Estimates for ideal, clean interfaces

Cu(111) on a Ti-terminated 211 MAX-type Ti₂SnC(0001) substrate by ML-estimated r2SCAN+rVV10 (remark: this method has passed no lab check, and failed one on pairs that react) → work of separation 4.16 J/m²
tetragonal CuAu(001) covered by rhombohedral Bi(0001) by ML-estimated r2SCAN+rVV10 → work of separation 1.43 J/m²
rhombohedral PdCoO₂(011̄2) covered by cubic SrMg(110) by ML-estimated r2SCAN+rVV10 → work of separation 2.45 J/m²
cubic InP(111)B covered by fcc Ni(111) by ML-estimated r2SCAN+rVV10 (remark: this method failed a lab check: work of separation) → work of separation 2.9 J/m²
Fm-3m TiN(100) on I41md TaP(001) by ML-estimated r2SCAN+rVV10 → work of separation 2.89 J/m²
tetragonal KGa₃(112) covered by cubic TiN(100) by ML-estimated r2SCAN+rVV10 (remark: this method failed a lab check: work of separation) → work of separation 0.96 J/m²
Sr(001) on a ζ-Fe2N-type V₂C(111) substrate by ML-estimated r2SCAN+rVV10 (remark: this method has passed no lab check, and failed one on pairs that react) → work of separation 1.83 J/m²
Ce(001) on ZrSi(111) (FeB structure) by ML-estimated r2SCAN+rVV10 (remark: this method has passed no lab check, and failed one on pairs that react) → work of separation 2.66 J/m²